Surrogate-model predictions

Task: estimate the ML-r2SCAN+rVV10 result for P6/mmm LaGa2(10-12) on Cmcm ScSi(010).
Answer: W$_{sep}$ 1.8 J/m2

Task: estimate the ML-r2SCAN+rVV10 result for rhombohedral PtCoO$_2$(0001) on monoclinic CoGe(001).
Answer: W$_{sep}$ 4.6 J/m2

Q: What does ML-r2SCAN+rVV10 give for TaN(10-10) [P-6m2] on tetragonal NdOCl(001) (remark: this method failed a lab check: work of separation)?
A: The W$_{sep}$ is 0.4 J/m2.

Task: estimate the ML-r2SCAN+rVV10 result for Cu(001) on RuB2(210) (ruthenium diboride structure) (remark: this method has passed no lab check, and failed one on pairs that react).
Answer: W$_{sep}$ 3.2 J/m2

Q: What does ML-r2SCAN+rVV10 give for cubic Ni(110) on tetragonal Mo$_3$B$_2$(201)?
A: The W$_{sep}$ is 4.8 J/m2.

Q: What does ML-r2SCAN+rVV10 give for orthorhombic ZrSi$_2$(021) on rhombohedral LaCuO$_2$(01-12) (remark: this method failed a lab check: work of separation)?
A: The W$_{sep}$ is 1.4 J/m2.

Q: What does ML-r2SCAN+rVV10 give for tetragonal AgYTe$_2$(101) on tetragonal Ba$_2$PbO$_4$(110)?
A: The W$_{sep}$ is 1.1 J/m2.

Q: What does ML-r2SCAN+rVV10 give for cubic PbF$_2$(111) on rhombohedral KErTe$_2$(11-20)?
A: The W$_{sep}$ is 0.8 J/m2.

Q: What does ML-r2SCAN+rVV10 give for Ti(0001) deposited on Mo$_2$B(101) (remark: this method has passed no lab check, and failed one on pairs that react)?
A: The W$_{sep}$ is 5.2 J/m2.

Task: estimate the ML-r2SCAN+rVV10 result for cubic TaIr$_3$(100) on orthorhombic PdSi(111).
Answer: W$_{sep}$ 4.8 J/m2

Q: What does ML-r2SCAN+rVV10 give for P63/mmc Ti(0001) on I-42m Cu2HgSiTe4(110) (remark: this method failed a lab check: work of separation)?
A: The W$_{sep}$ is 2.7 J/m2.

Q: What does ML-r2SCAN+rVV10 give for tetragonal Hf$_2$Ge(112) on cubic PbF$_2$(111) (remark: this method failed a lab check: work of separation)?
A: The W$_{sep}$ is 1.9 J/m2.

Q: What does ML-r2SCAN+rVV10 give for P21/m TaSe3(001) on I4/mmm Tb2O2Te(103) (remark: this method failed a lab check: work of separation)?
A: The W$_{sep}$ is 0.6 J/m2.

Task: estimate the ML-r2SCAN+rVV10 result for Mo(110) deposited on Si$_2$N$_2$O(010) (remark: this method failed its lab check).
Answer: W$_{sep}$ 2.7 J/m2

Q: What does ML-r2SCAN+rVV10 give for P6/mmm ZrB2(11-20) on I4/mmm NbPd3(001)?
A: The W$_{sep}$ is 4.8 J/m2.

Q: What does ML-r2SCAN+rVV10 give for cubic YPt$_2$(100) on hexagonal PtSb(10-10)?
A: The W$_{sep}$ is 2.5 J/m2.

Task: estimate the ML-r2SCAN+rVV10 result for Fdd2 Y3Ge5(001) on Pbca PdSe2(001) (remark: this method failed a lab check: work of separation).
Answer: W$_{sep}$ 0.9 J/m2

Task: estimate the ML-r2SCAN+rVV10 result for rhombohedral Bi$_2$Te$_2$Se(0001) on hexagonal BaAgSb(0001).
Answer: W$_{sep}$ 0.5 J/m2

Q: What does ML-r2SCAN+rVV10 give for tetragonal TiAl$_3$(101) on tetragonal TaP(001)?
A: The W$_{sep}$ is 4.1 J/m2.

Q: What does ML-r2SCAN+rVV10 give for P4/nmm PbClF(001) on P42/nmc HfO2(001)?
A: The W$_{sep}$ is 0.3 J/m2.

Task: estimate the ML-r2SCAN+rVV10 result for monoclinic Pd$_5$B$_2$(100) on hexagonal WS$_2$(0001) (remark: this method failed a lab check: work of separation).
Answer: W$_{sep}$ 1.1 J/m2

Task: estimate the ML-r2SCAN+rVV10 result for orthorhombic TaIrTe$_4$(001) on orthorhombic FeAl$_6$(111).
Answer: W$_{sep}$ 0.6 J/m2

Q: What does ML-r2SCAN+rVV10 give for cubic LiTl(110) on rhombohedral Cr$_2$O$_3$(01-12) (remark: this method failed a lab check: work of separation)?
A: The W$_{sep}$ is 1.6 J/m2.

Task: estimate the ML-r2SCAN+rVV10 result for Pm-3m TbHg(100) on R-3c Ga2O3(01-12) (remark: this method failed a lab check: work of separation).
Answer: W$_{sep}$ 3.3 J/m2